SrLa3Pt8 (R3m); ML-DFT-r2SCAN; imaginary part of the interband dielectric function at 0.75 eV: 43.9